Within ML-DFT-r2SCAN, GaAu3Cu2 (space group P2/m, monoclinic) is found to have an ε″(633 nm) of 9.7.

WV4Nb (space group F-43m, cubic) was studied in ML-DFT-r2SCAN, where its ε″(633 nm) equals 42.0.

Within ML-DFT-r2SCAN, Mg3AuBa2 (space group Fmmm, orthorhombic) is found to have an ε″(633 nm) of 8.3.

Within ML-r2SCAN+rVV10, GaZn2Te4 (space group P-42m, tetragonal) is found to have an ε″(633 nm) of 1.1.

Within ML-DFT-r2SCAN, Ag2VTaCa2 (space group P6222, hexagonal) is found to have an ε″(633 nm) of 17.2.

Sr2CaAu8Pt (space group P-3) was studied in ML-DFT-r2SCAN, where its ε″(633 nm) equals 14.5.

Within ML-DFT-r2SCAN, ordered ZrAl0.5In0.5 (space group P4/mmm, tetragonal) is found to have an ε″(633 nm) of 14.9.

Within ML-DFT-r2SCAN, Ti3TaV4 (space group Immm) is found to have an ε″(633 nm) of 20.0.

Within ML-DFT-r2SCAN, Pu6Ce4O19 (space group I23, cubic) is found to have an ε″(633 nm) of 1.0.

Bi2CuGaN (space group P4/mmm) was studied in ML-DFT-r2SCAN, where its ε″(633 nm) equals 21.1.

Within ML-DFT-r2SCAN, Fe2Ce2O3S2 (space group I4/mmm, tetragonal) is found to have an ε″(633 nm) of 3.0.

Within ML-DFT-r2SCAN, Ni3FeCr3B4 (space group Cm, monoclinic) is found to have an ε″(633 nm) of 26.5.